{"compound": "tetragonal CrTcSi", "space_group": "I4/mmm", "method": "ML-r²SCAN", "VLT (10 nm film) [%]": 17.2}
{"compound": "orthorhombic Sr6Cu5Au", "space_group": "Immm", "method": "ML-r²SCAN", "VLT (10 nm film) [%]": 40.3}
{"compound": "orthorhombic Y6Re2Al", "space_group": "Immm", "method": "ML-r²SCAN", "VLT (10 nm film) [%]": 22.3}
{"compound": "Na2Bi5Sn4", "space_group": "R-3m", "method": "ML-r²SCAN", "VLT (10 nm film) [%]": 16.2}
{"compound": "trigonal Zr8Al2Hf3N3", "space_group": "P-3m1", "method": "ML-r²SCAN", "VLT (10 nm film) [%]": 22.8}
{"compound": "tetragonal BaRhBN", "space_group": "P4/nmm", "method": "ML-r²SCAN", "VLT (10 nm film) [%]": 45.6}
{"compound": "tetragonal TiNiPd2", "space_group": "I4/mmm", "method": "ML-r²SCAN", "VLT (10 nm film) [%]": 10.5}
{"compound": "rhombohedral ScNiMgAl", "space_group": "R3m", "method": "ML-r²SCAN", "VLT (10 nm film) [%]": 31.0}
{"compound": "orthorhombic NiGe4Rh3O16", "space_group": "Cmm2", "method": "ML-r²SCAN", "VLT (10 nm film) [%]": 71.5}
{"compound": "trigonal GdIn2Pd3Pt6", "space_group": "P3", "method": "ML-r²SCAN", "VLT (10 nm film) [%]": 21.2}
{"compound": "monoclinic Cr2NiMo2Pt4Rh", "space_group": "Pm", "method": "ML-r²SCAN", "VLT (10 nm film) [%]": 11.0}
{"compound": "Sc3MnSi3", "space_group": "Pnma", "method": "ML-r²SCAN", "VLT (10 nm film) [%]": 27.3}
{"compound": "Cr2SiB2", "space_group": "Cmmm", "method": "ML-r²SCAN", "VLT (10 nm film) [%]": 20.0}
{"compound": "orthorhombic Ti3Nb3Cu2", "space_group": "Pmm2", "method": "ML-r²SCAN", "VLT (10 nm film) [%]": 16.9}
{"compound": "tetragonal OFe3Ni4", "space_group": "P4/mmm", "method": "ML-r²SCAN", "VLT (10 nm film) [%]": 19.0}
{"compound": "tetragonal Zn4Cu8Si3Pt21", "space_group": "P42/mnm", "method": "ML-r²SCAN", "VLT (10 nm film) [%]": 22.3}